Estimates for ideal, clean interfaces

## KI (100) (Fm-3m)/GaAs (100) (F-43m) interface
ML-estimated r²SCAN+rVV10 results
interface separation energy: 0.27 J m-2

## InBi (001) (P4/nmm)/Cu2CdSnS4 (001) (I-42m) interface
ML-estimated r²SCAN+rVV10 results
remark: this method failed a lab check: work of separation
interface separation energy: 0.33 J m-2

## Pnma Ca3SiO(100) on Fm-3m RbCl(110)
ML-estimated r²SCAN+rVV10 results
interface separation energy: 0.52 J m-2

## Nb3S4 (10-10) (P63/m)/SrY2O4 (001) (Pnma) interface
ML-estimated r²SCAN+rVV10 results
remark: this method failed a lab check: work of separation
interface separation energy: 1.69 J m-2

## Fd-3m LuIr2(111) on Im-3m Ra(110)
ML-estimated r²SCAN+rVV10 results
interface separation energy: 2.42 J m-2

## Pd3Te2 (110) (Cmcm)/WB2 (0001) (P63/mmc) interface
ML-estimated r²SCAN+rVV10 results
interface separation energy: 3.85 J m-2

## P6/mmm NdGa2(10-11) on F-43m VFeSb(110)
ML-estimated r²SCAN+rVV10 results
remark: this method failed a lab check: work of separation
interface separation energy: 2.79 J m-2

## Sb (0001) (R-3m)/RuO2 (110) (P42/mnm) interface
ML-estimated r²SCAN+rVV10 results
interface separation energy: 0.97 J m-2

## ZrO2 (110) (Fm-3m)/Lu2WO6 (001) (P2/c) interface
ML-estimated r²SCAN+rVV10 results
interface separation energy: 3.17 J m-2

## PdHg (110) (P4/mmm)/RhTe (10-11) (P63/mmc) interface
ML-estimated r²SCAN+rVV10 results
interface separation energy: 1.77 J m-2

## P-62m Pd2Ge(10-10) on Im-3m Li(110)
ML-estimated r²SCAN+rVV10 results
interface separation energy: 2.3 J m-2

## Co (110) (Fm-3m)/ZrSi2 (001) (Cmcm) interface
ML-estimated r²SCAN+rVV10 results
interface separation energy: 4 J m-2